Estimated by a model fitted to DFT

I4/mcm Cr5B3(001) on P42/nmc HfO2(100) | ML-r2SCAN+rVV10 (remark: this method failed a lab check: work of separation) | work of separation W<sub>sep</sub> 2.68 J m⁻²
Li(110)/Ca-terminated CaZrO<sub>3</sub>(010) interface | ML-r2SCAN+rVV10 (remark: this method failed a lab check: a work of adhesion's change between two substrates) | work of separation W<sub>sep</sub> 0.99 J m⁻²
I4/mmm Ba4As2O(001) on R-3 ZnPtF6(01-12) | ML-r2SCAN+rVV10 | work of separation W<sub>sep</sub> 1.54 J m⁻²
I4/mcm Ta2Ni(110) on Pnma BaBr2(001) | ML-r2SCAN+rVV10 (remark: this method failed a lab check: work of separation) | work of separation W<sub>sep</sub> 1.24 J m⁻²
LaGa<sub>2</sub>(10-12)/RuSe<sub>2</sub>(100) interface | ML-r2SCAN+rVV10 (remark: this method failed a lab check: work of separation) | work of separation W<sub>sep</sub> 1.9 J m⁻²
I4/mmm Hf3Te2(001) on Ima2 Ca2Ga2O5(110) | ML-r2SCAN+rVV10 (remark: this method failed a lab check: work of separation) | work of separation W<sub>sep</sub> 0.51 J m⁻²
P63/mcm Zr5Al3C(10-10) on Fd-3m PrPt2(100) | ML-r2SCAN+rVV10 | work of separation W<sub>sep</sub> 3.37 J m⁻²
Pd(001)/HfSi<sub>2</sub>(111) interface | ML-r2SCAN+rVV10 (remark: this method has passed no lab check, and failed one on pairs that react) | work of separation W<sub>sep</sub> 4.43 J m⁻²
HfIr<sub>3</sub>(110)/CsHgF<sub>3</sub>(110) interface | ML-r2SCAN+rVV10 (remark: this method failed a lab check: work of separation) | work of separation W<sub>sep</sub> 2.75 J m⁻²
Ni<sub>2</sub>In<sub>3</sub>(10-10)/CoAl(110) interface | ML-r2SCAN+rVV10 | work of separation W<sub>sep</sub> 2.69 J m⁻²
LaB<sub>6</sub>(111)/B<sub>13</sub>C<sub>2</sub>(0001) interface | ML-r2SCAN+rVV10 | work of separation W<sub>sep</sub> 3.58 J m⁻²
Immm Nb3B4(001) on P63/mmc AlTi4N3(0001) | ML-r2SCAN+rVV10 | work of separation W<sub>sep</sub> 4.44 J m⁻²
ScNi<sub>2</sub>(111)/AlInAs<sub>2</sub>(001) [zincblende (100)] interface | ML-r2SCAN+rVV10 (remark: this method failed a lab check: work of separation) | work of separation W<sub>sep</sub> 2.28 J m⁻²
Cu(111)/Li<sub>3</sub>Sb(111) interface | ML-r2SCAN+rVV10 (remark: this method failed a lab check: work of separation) | work of separation W<sub>sep</sub> 1.22 J m⁻²
WC(11-20)/SrHg(100) interface | ML-r2SCAN+rVV10 | work of separation W<sub>sep</sub> 2.17 J m⁻²
BaCu<sub>2</sub>O<sub>2</sub>(112)/NaBr(100) interface | ML-r2SCAN+rVV10 | work of separation W<sub>sep</sub> 0.47 J m⁻²